{"compound": "BeZnSi2As4", "space_group": "I-42m", "method": "ML-r²SCAN", "optical dielectric constant": 11.1}
{"compound": "CdMgSe (Cd content 18.75%)/InP heterojunction grown on Zn0.5625Cd0.4375Se(001)", "method": "ML-HSE06 + SOC", "remark": "this method failed a lab check", "conduction band offset ΔEc (positive if lower in Cd0.1875Mg0.8125Se) [eV]": -0.51}
{"compound": "V6Co2Ni3O6F24", "space_group": "P21", "method": "ML-HSE06", "optical dielectric constant": 2.86}
{"compound": "InAsP (P content 56.25%)/In0.125Al0.875As0.25P0.75 heterojunction grown on In0.125Ga0.875As(001)", "method": "ML-HSE06 + SOC", "remark": "this method failed a lab check", "valence band offset ΔEv (positive if lower in In0.125Al0.875As0.25P0.75) [eV]": 0.65}
{"compound": "MgMo2Ir16Pt3Rh2", "space_group": "P3", "method": "ML-r²SCAN", "E_form [eV atom⁻¹]": -0.19}
{"compound": "BaSn3S4", "space_group": "Pmn21", "method": "ML-HSE06", "estimated band gap Eg [eV]": 1.45}
{"compound": "In0.125Al0.8125Ga0.0625N/In0.1875Ga0.8125N on Mg0.0625Zn0.9375O(0001)", "method": "ML-HSE06 + SOC", "remark": "this method failed a lab check", "valence band offset ΔEv (positive if lower in In0.1875Ga0.8125N) [eV]": -0.53}
{"compound": "Ti3Pd5 on 6H-SiC(0001)", "method": "ML-r²SCAN", "specific interfacial energy [J/m2]": 1.50}